| compound | space group | method | result |
|---|---|---|---|
| CsNa3Ce4P16O48 | P42/m | ML-hybrid DFT (HSE06) | clamped-ion dielectric permittivity ε(∞) 2.5 |
| Pu7Ti(CN2)16 | C2 | ML-DFT (r2SCAN) | high-frequency dielectric constant ε_∞ (r2SCAN) 5.4 |
| LiRaBS3 | P21/c | ML-DFT (r2SCAN) | clamped-ion dielectric permittivity ε(∞) 4.3 |
| Ca2Ga2SeS4 | P-3m1 | ML-DFT (r2SCAN) | high-frequency dielectric constant ε_∞ (r2SCAN) 5.4 |
| YEr3Bi2W6O27 | Pnma | ML-DFT (r2SCAN) | clamped-ion dielectric permittivity ε(∞) 3.9 |
| Ba9MgTe5S6 | P21 | ML-DFT (r2SCAN) | high-frequency dielectric constant ε_∞ (r2SCAN) 5.5 |
| BaCaZnS3 | Cmcm | ML-DFT (r2SCAN) | high-frequency dielectric constant ε_∞ (r2SCAN) 4.8 |
| CsTlF3 | Pm-3m | ML-DFT (r2SCAN) | clamped-ion dielectric permittivity ε(∞) 2.9 |